These calculated values have been blurred a little, so none is exact.

[approximate hybrid DFT (HSE06)] The energy of the highest-lying transition state in which the impurity atom moves for vacancy-assisted diffusion of substitutional Ge on Si sites in Si (net charge 0) is about 0.16 eV.
The predicted energy of the highest-lying transition state in which the impurity atom moves for vacancy-assisted diffusion of substitutional Te on Ge sites in Ge (doubly negative), using approximate DFT (r2SCAN), is about 0.53 eV.
Using approximate DFT (r2SCAN), we find that the energy of the highest-lying transition state in which the impurity atom moves for vacancy-assisted diffusion of substitutional C on O sites in bixbyite In2O3 (net charge 0) (remark: r2SCAN's barrier changed by -0.36 eV from the smaller supercell to the larger, so it may not be converged in the cell's size) is 2.1 eV.
At the approximate DFT (r2SCAN) level, the energy of the highest-lying transition state in which the impurity atom moves for Fe migration by the vacancy mechanism in Al2O3 (R-3c, corundum, on Al's site, paired with a vacancy of Al, charge -3, unpaired electrons: 5) (remark: 1 of the search's elastic bands or relaxations gave no result, which could hide a lower path) is 2.42 eV.
The approximate DFT (r2SCAN) functional places the energy of the highest-lying transition state in which the impurity atom moves for vacancy-assisted diffusion of substitutional La on Y sites in rhombohedral YOF (triply negative) at 3.29 eV.
